Machine-learning estimates, not calculations

monoclinic ZrO2, Y on Zr's site next to interstitial N / surrogate HSE06 / defect-pair binding energy for Y_Zr(-1) + N_i(+2) → Y_Zr–N_i(+1): 0.67 eV
beta-Si3N4 in P63/m, complex of one Be atom in place of a host Si atom and Y at a site normally held by Si at nearest-neighbour separation / estimated HSE06 / binding energy (positive if they attract) (Be_Si(0) + Y_Si(0) → Be_Si–Y_Si(0)): 1.77 eV
cubic GaAs, single Ni interstitial immediately neighbouring the Fe_i defect / ML-predicted HSE06 / binding energy (positive if they attract) (between neutral defects): 0.24 eV
orthorhombic Si2N2O, Si_N-K_i pair / surrogate HSE06 / Fermi-level-dependent binding energy at the valence band's top: -0.81 eV
wurtzite GaN in P63mc, first-neighbour pair formed by a single N interstitial and the Sc_Ga substitutional defect / surrogate HSE06 / binding energy (positive if they attract) (between neutral defects): 0.52 eV
SiC in F-43m, 0 state of Ru_C with a neighbouring V_C, 3C / ML-predicted r2SCAN / rate-limiting migration barrier: 5.15 eV
ZB InP, Ga on P's site next to Sn on In's site / ML-estimated HSE06 (remark: shallow levels aren't counted) / transition level for 0/-1 relative to the VBM: 0.81 eV
Al2O3, -2 state of interstitial Te, corundum / ML-r2SCAN / migration barrier: 2.11 eV
HfO2 in Pca21, extra Co atom between lattice sites in the first coordination shell of interstitial Mn / ML-estimated HSE06 (remark: shallow levels aren't counted) / energy of the +3/+2 transition above the valence band top: 2.54 eV
SnO, interstitial S [-2], tetragonal / surrogate HSE06 / migration barrier: 0.44 eV
α-quartz SiO2, Si vacancy with substitutional Sn on the Si site as its nearest neighbour / estimated HSE06 / fixed-charge binding energy for Sn_Si(0) + v_Si(-1) → Sn_Si–v_Si(-1): 2.68 eV
Ga2O3, mobile interstitial N with charge -1, β-phase / ML-estimated r2SCAN / migration enthalpy: 1.16 eV
Hf0.5Zr0.5O2 in hafnia's polar orthorhombic form, with Hf and Zr in alternate (001) planes, Ta on Zr's site next to interstitial F / estimated HSE06 / binding energy of the complex formed via Ta_Zr(+1) + F_i(+1) → Ta_Zr–F_i(+2): -0.16 eV
c-silicon, pair made of interstitial vanadium and substitutional Ga / ML-predicted HSE / binding energy of the complex for (Ga_Si–vanadium_i)[0] from Ga_Si[-] + vanadium_i[+] (energy cost of separating the pair): 0.66 eV
wurtzite AlN in P63mc, Fe on Al's site next to interstitial O / ML-estimated HSE06 / charge-conserving binding energy for Fe_Al(0) + O_i(+1) → Fe_Al–O_i(+1): 0.51 eV
diamond-cubic Ge, Bi on Ge's site next to interstitial Cr / ML-HSE06 / association energy for Bi_Ge(+1) + Cr_i(0) → Bi_Ge–Cr_i(+1): 0.21 eV
anatase TiO2, first-neighbour pair formed by Se at a site normally held by O and the Al_Ti substitutional defect / ML-estimated HSE06 (remark: shallow levels aren't counted) / +7/+5 level relative to the VBM: 0.96 eV
diamond, V_C-Li_i complex / surrogate HSE06 / pair binding energy for a Fermi level at the valence band's top: 2.31 eV
cubic BN, single Li interstitial and substitutional Br on the N site side by side / surrogate HSE06 / binding energy associated with Br_N(0) + Li_i(0) → Br_N–Li_i(0): 1.77 eV